Values estimated by a neural network for possibly hypothetical materials.

When non-crystalline SiTiLaOxNy (Si:Ti:La = 51:37:12, O:N = 82:18) is calculated with ML-DFT-r2SCAN (remark: a learned potential made the glass), the formation energy is -2.69 eV per atom.

We ran ML-DFT-r2SCAN on the (010) surface plane of Sc2CuSe2O14Te2 (space group Cc, #9) (from the bulk band edges) and found that its IP is 7.03 eV.

We ran ML-DFT-r2SCAN on Rb3Sr2SbO6 (space group C2/m) and found that its optical dielectric constant calculated with r2SCAN is 3.25.

When PaCrBa2Te6 (space group P2_1/c, #14) is calculated with ML-DFT-r2SCAN, the electron effective mass m* is 5.1 mₑ.

When the RuO2 (110)–1L-WSi2N4 interface is calculated with ML-r²SCAN+rVV10 with HSE06 band edges (remark: this method failed a lab check), the Φ_Bn is 2.06 eV.

When F-43m ZnSe(100) on F-43m ZnSe(100), fit 2 is calculated with ML-r²SCAN+rVV10 with HSE06 band edges, the valence band offset of the film with respect to the substrate is -0.01 eV.

We ran ML-DFT (LDA) on the (10-13) surface plane of Co4FeMn (space group P3m1, #156) and found that its work function Φ is 5.06 eV.

When the (011) surface of Eu2SiO5 (space group Imm2) (from the bulk band edges) is calculated with ML-DFT-r2SCAN, the IP is 5.42 eV.